Surrogate-model predictions

ML-predicted r2SCAN+rVV10 predicts that Pd(100) covered by Rh(110) has a work of separation of 3.8 J/m².
ML-predicted r2SCAN+rVV10 gives TiAl(110) covered by Tl(101̄0) a work of separation of 1.59 J/m².
ML-predicted r2SCAN+rVV10 predicts that Pd₇Se₄(100) covered by LaBi(100) has a work of separation of 1.79 J/m².
ML-predicted r2SCAN+rVV10 gives the Al(111)/TiO₂(001) (anatase type) interface (remark: this method failed a lab check: a work of adhesion's change between two substrates) a work of separation of 1.07 J/m².
ML-predicted r2SCAN+rVV10 gives NaBr(100) covered by Sb₂Te₂Se(0001) a work of separation of 0.21 J/m².
ML-predicted r2SCAN+rVV10 gives Cr₂AlC(0001) covered by YPd₃(111) a work of separation of 4.2 J/m².
ML-predicted r2SCAN+rVV10 predicts that Cu₃Al(021) covered by Mo₂N(001) has a work of separation of 2.78 J/m².
ML-predicted r2SCAN+rVV10 predicts that P-31c Ti6O(0001) on Fm-3m SrO(100) (remark: this method failed a lab check: work of separation) has a work of separation of 1.28 J/m².
ML-predicted r2SCAN+rVV10 predicts that Nb₃Au(111) covered by TiGe₂(001) has a work of separation of 3.5 J/m².
ML-predicted r2SCAN+rVV10 predicts that R-3 CaSnO3(01-12) on F-43m VFeSb(100) has a work of separation of 2.03 J/m².
ML-predicted r2SCAN+rVV10 gives R-3m Ti8C5(01-12) on P-6m2 TaN(10-10) a work of separation of 2.37 J/m².
ML-predicted r2SCAN+rVV10 gives InGaSb₂(100) [zincblende (110)] covered by NdCd(100) (remark: this method failed a lab check: work of separation) a work of separation of 2.05 J/m².